Estimated by a model fitted to DFT

Crystal, Space group, Case, Theory, Result
GaN, -, scandium incorporated on the gallium sublattice complexed with yttrium incorporated on the gallium sublattice, estimated HSE06, pairing energy (positive = bound) for Sc_Ga[0] + Y_Ga[0] ⇌ (Sc_Ga-Y_Ga)[0] 0 eV
4H-SiC, P63mc, As on Si's site next to Ti on C's site, estimated HSE06, pairing energy (positive = bound) for As_Si[+] + Ti_C[2+] ⇌ (As_Si-Ti_C)[3+] -0.16 eV
Si, -, substitutional carbon dopant complexed with the beryllium interstitial, ML-estimated HSE06, pairing energy (positive = bound) for EF = Ev + Eg/2 0.54 eV
h-BN, P63/mmc, Fe on B's site next to Zn on B's site, surrogate HSE06, pairing energy (positive = bound) for Fe_B[-] + Zn_B[-] ⇌ (Fe_B-Zn_B)[2-] -0.68 eV
alpha-SnO, "P4/nmm, tetragonal", aluminum incorporated on the tin sublattice complexed with sodium incorporated on the tin sublattice, ML-HSE06, pairing energy (positive = bound) for neutral defects 0.64 eV
monoclinic HfO₂, -, iron incorporated on the hafnium sublattice complexed with lithium incorporated on the hafnium sublattice, ML-predicted HSE06, pairing energy (positive = bound) for Fe_Hf[2-] + Li_Hf[3-] ⇌ (Fe_Hf-Li_Hf)[5-] -1.14 eV
Si2N2O, Cmc21, Ga on O's site next to interstitial Li, ML-estimated HSE06, pairing energy (positive = bound) for Ga_O[3+] + Liᵢ[+] ⇌ (Ga_O-Liᵢ)[4+] -1.28 eV
β-Ga₂O₃, -, scandium incorporated on the gallium sublattice complexed with yttrium incorporated on the gallium sublattice, ML-estimated HSE06, pairing energy (positive = bound) for Sc_Ga[0] + Y_Ga[0] ⇌ (Sc_Ga-Y_Ga)[0] 0.05 eV